Surrogate-model predictions

P6/mmm YCu5(0001) on P6422 TaSi2(0001) by estimated r2SCAN+rVV10 => work of separation 4.4 J/m²
TiSi2(001) [Fddd] on a WC-type MoP(10-11) substrate by estimated r2SCAN+rVV10 => work of separation 4 J/m²
tetragonal NbAs(001) on a rhombohedral RbDyO2(0001) substrate by estimated r2SCAN+rVV10 (remark: this method failed a lab check: work of separation) => work of separation 0.3 J/m²
kesterite Cu2ZnSnS4(001) on a cubic RuS2(100) substrate by estimated r2SCAN+rVV10 => work of separation 1.2 J/m²
cubic TiIr3(100) on an orthorhombic Sb2S3(100) substrate by estimated r2SCAN+rVV10 (remark: this method failed a lab check: work of separation) => work of separation 2.6 J/m²
Ta(110) on B-type pentoxide-type Nb2O5(110) by estimated r2SCAN+rVV10 (remark: this method failed a lab check: a work of adhesion's change between two substrates) => work of separation 2.5 J/m²
P4/mmm FePd(001) on I-4 Zr3Te(110) by estimated r2SCAN+rVV10 => work of separation 4.5 J/m²
monoclinic Nb6C5(11-1) on a hcp Er(0001) substrate by estimated r2SCAN+rVV10 => work of separation 3.7 J/m²
hexagonal Pt2Si3(10-10) on a tetragonal Nb3B2(100) substrate by estimated r2SCAN+rVV10 => work of separation 3.5 J/m²
cubic YbHg(110) on a γ-Sr2GeSe4(010) substrate by estimated r2SCAN+rVV10 (remark: this method failed a lab check: work of separation) => work of separation 1.4 J/m²
Ce(111) on rock salt-type KBr(110) by estimated r2SCAN+rVV10 (remark: this method failed a lab check: a work of adhesion's change between two substrates) => work of separation 0.5 J/m²
monoclinic Sc2Si2O7(010) on an orthorhombic GeSe(100) substrate by estimated r2SCAN+rVV10 => work of separation 0.5 J/m²
bcc Na(110) on a MAX-phase Ti2AlN(10-10) substrate by estimated r2SCAN+rVV10 => work of separation 0.8 J/m²
tetragonal Hf3Ge2(110) on a tetragonal Nb5Ge3(110) substrate by estimated r2SCAN+rVV10 => work of separation 4 J/m²
P42/mnm RuO2(100) on Pnma K2SO4(001) by estimated r2SCAN+rVV10 (remark: this method failed a lab check: work of separation) => work of separation 0.4 J/m²
tetragonal Sn(110) on an orthorhombic Ag3Sn(100) substrate by estimated r2SCAN+rVV10 => work of separation 1.3 J/m²